Estimates, from a fitted model

For each compound: ML-estimated band gap [eV]; ML-estimated mean atomic volume [Å³/atom]; ML-estimated high-frequency dielectric constant; ML-estimated Young's modulus [GPa]
hexagonal KSnP [P6₃mc]: 1.06 29 7.9 47
Y2Nb3Te3.6S2.4: 0.37 23 12.5 100
Ag₂BaSiS₄: 2.40 23 5.5 49
MoS₁.₀₃Se₀.₉₇: 1.67 18.7 13.1 90
In₃AgSe₅: 1.17 28 7.1 39
antimony pentasulfide (Sb₂S₅): 1.91 25 8.9 31
orthorhombic CsCa₂Nb₂.₄₁Ta₀.₅₉O₁₀ [Pna2₁]: 3.72 14.4 4.08 130
Na0.3Li0.7TbSe2: 2.61 24 5.7 62
orthorhombic YAgZrS₃.₉Se₀.₁ [Imma]: 1.73 23 6.8 62
Ba2Nb0.8O6Ta0.2Y: 3.84 15.0 4.41 210
Al₁.₅Ga₀.₅CuCl₈: 3.11 26 2.73 15
Co6S3I2O12: 3.30 15.0 3.57 61
Rb7Re3Sn2Cl23: 1.82 29 3.11 17
LiCoPSe₄: 1.74 23 6.4 35
K3RbSn3S8: 2.61 29 4.26 28
Al₀.₁₅Fe₁.₈₅O₃: 2.26 10.2 6.0 200